ML-DFT-HSE06 gives Si0.67Al0.24Sc0.09O1.12N0.48 glass (remark: a learned potential made the glass) an estimated Eg including tail states of 4.3 eV.
ML-DFT-r2SCAN gives a dilute Cu solute in Nb [P63/mmc] a solution energy relative to the elemental solute of 0.4 eV.
ML-r2SCAN+rVV10 gives an ordered CaI0.5Br1.5(0001) slab [P-3m1] (from the bulk band edges) an ionization energy of 7.2 eV.
ML-DFT-HSE06 gives Zr2Cu2Al [Cmmm] an estimated bandgap energy of 0.0 eV.
ML-DFT-r2SCAN gives Ge79Si12As9 glass (remark: a learned potential made the glass) a low-frequency dielectric constant of 21.
ML-DFT-r2SCAN gives Nb3C [Pmn21] a shear modulus of 85 GPa.
ML-DFT-r2SCAN gives Ga3Zr on an a-HfO2 substrate, with 2 O/nm² at the interface (remark: a learned potential made the glass; this method failed a lab check) a Φm,eff of 4.1 eV.
ML-r2SCAN+rVV10 gives the TiO2(101) [I41/amd]/Sr2PdO3(001) interface (remark: this method failed a lab check) a work of interfacial separation of 0.9 J/m².
ML-r2SCAN+U and HSE06 gives K7Na3FeCu3F22 [Cc] an electronic part of the relative permittivity (εel) of 2.3.
ML-DFT-r2SCAN gives Mg2FeTi3N6 [P2/m] a bulk elastic modulus of 228 GPa.
ML-r2SCAN+rVV10 predicts that the AlInN2(100) [wurtzite (11-20)]/Bi2MgO6(110) interface (remark: this method failed a lab check) has a work of interfacial separation of 2.5 J/m².
ML-DFT-HSE06 predicts that Ga2I3 [P21/c] has an estimated bandgap energy of 3.0 eV.